These calculated values have been blurred a little, so none is exact

| Crystal | Symmetry | Case | Functional | Remark | Result |
|---|---|---|---|---|---|
| monoclinic alumina | C2/m | Al-vacancy-assisted migration of Al-site Sc, θ-phase, triply negative | approximate r2SCAN meta-GGA | - | migration energy barrier along the [0 1 0] direction 2.7 eV |
| cubic indium oxide | Ia-3 | Cl hopping between interstitial positions, bixbyite, singly positive | approximate r2SCAN meta-GGA | - | 3D migration barrier 1.24 eV |
| cubic boron nitride | F-43m | Cr hopping between interstitial positions, zinc-blende, net charge 0 | approximate HSE06 hybrid DFT | At the highest saddle the closed shell isn't the lowest electronic state | 3D migration barrier 4.83 eV |
| monoclinic HZO | Pc | Cr hopping between interstitial positions, ordered ferroelectric, triply positive, unpaired electrons: 3 | approximate r2SCAN meta-GGA | - | migration energy barrier along the [1 0 0] direction 3.54 eV |
| tetragonal zirconium silicate | I41/amd | Br hopping between interstitial positions, zircon-type, singly positive | approximate r2SCAN meta-GGA | - | migration energy barrier along the [0 0 1] direction 0.6 eV |
| cubic yttrium oxide | Ia-3 | Cu hopping between interstitial positions, bixbyite, singly positive | approximate r2SCAN meta-GGA | The test that the top is a first-order saddle didn't settle | 3D migration barrier 0.79 eV |
| germanium | - | K hopping between interstitial positions, singly positive | approximate r2SCAN meta-GGA | - | 3D migration barrier 1.43 eV |
| rhombohedral lithium tantalate | R3c | N hopping between interstitial positions, rhombohedral, triply negative | approximate r2SCAN meta-GGA | - | 3D migration barrier 1.45 eV |
| rhombohedral lanthanum aluminate | R-3c | O-vacancy-assisted migration of O-site Cl, rhombohedral, singly positive | approximate HSE06 hybrid DFT | The final single points moved r2SCAN's barrier by +0.20 eV, so it depends on the k-points, or on which electronic state a run finds | energy barrier for migration in at least the [1 1 0] direction 3.94 eV |
| zinc selenide | - | Zn-vacancy-assisted migration of Zn-site Na, triply negative | approximate r2SCAN meta-GGA | The guest and the vacancy have formal charges of one sign, so they may repel, and be kept together only by the definition; In r2SCAN a form with the empty site further from the guest, or the host further rearranged, lies up to 0.2 eV below the lowest compact form; The r2SCAN search in 128 sites also met a path whose top is at only about 1.0 eV | 3D migration barrier 1.11 eV |
| TiN | Fm-3m | Al migration by the vacancy mechanism, rock-salt, on Ti's site, paired with a vacancy of Ti | approximate r2SCAN meta-GGA | The lowest form has the vacancy as far from the guest as the definition allows, so they may repel, and be kept together only by the definition | 3D migration barrier 4.08 eV |
| InP | F-43m | vanadium migration by the interstitial mechanism, zinc-blende, charge +2, unpaired electrons: 3 | approximate r2SCAN meta-GGA | - | 3D migration barrier 1.01 eV |
| cubic silicon carbide | F-43m | Mg hopping between interstitial positions, 3C, doubly positive | approximate HSE06 hybrid DFT | - | 3D migration barrier 3.24 eV |
| orthorhombic hafnium oxide | Pca21 | Ti hopping between interstitial positions, polar orthorhombic, net charge +4 | approximate r2SCAN meta-GGA | - | migration energy barrier along the [0 0 1] direction 2.8 eV |
| tetragonal InGaAs2 | P-4m2 | Na hopping between interstitial positions, ordered zinc-blende, singly positive | approximate r2SCAN meta-GGA | - | 2D migration barrier in the (0 0 1) plane 1.28 eV |
| tetragonal hafnium silicate | I41/amd | F hopping between interstitial positions, zircon-type, singly negative | approximate r2SCAN meta-GGA | - | migration energy barrier along the [0 0 1] direction 0.28 eV |
| CdTe | F-43m | Br migration by the interstitial mechanism, zinc-blende, charge +1 | approximate r2SCAN meta-GGA | - | 3D migration barrier 0.39 eV |
| hexagonal titanium | P63/mmc | Ti-vacancy-assisted migration of Ti-site vanadium, hcp | approximate r2SCAN meta-GGA | The search reached its limit of time before it had tried every likely hop, so a lower path is likelier than usual | 3D migration barrier 0.81 eV |
| SnO2 | P42/mnm | As migration by the interstitial mechanism, rutile, charge +5 | approximate r2SCAN meta-GGA | - | migration energy barrier along the [0 0 1] direction 1.3 eV |
| zinc oxide | - | vanadium hopping between interstitial positions, triply positive, unpaired electrons: 2 | approximate r2SCAN meta-GGA | In r2SCAN a form with the displaced host atom further from the guest, or the host further rearranged, lies up to 0.3 eV below the lowest compact form | 3D migration barrier 1.24 eV |
| trigonal lanthanum oxide | P-3m1 | W hopping between interstitial positions, hexagonal, doubly positive | approximate r2SCAN meta-GGA | - | 2D migration barrier in the (0 0 1) plane 1.88 eV |
| cubic boron arsenide | F-43m | B-vacancy-assisted migration of B-site Al, zinc-blende, triply negative | approximate HSE06 hybrid DFT | The r2SCAN search in 216 sites also met a path whose top is at only about 3.4 eV | 3D migration barrier 3.68 eV |
| AlN | P63mc | C migration by the interstitial mechanism, wurtzite, charge +2 | approximate r2SCAN meta-GGA | - | 2D migration barrier in the (0 0 1) plane 1.84 eV |
| GaSb | F-43m | B migration by the interstitial mechanism, zinc-blende, charge +1 | approximate HSE06 hybrid DFT | - | 3D migration barrier 0.58 eV |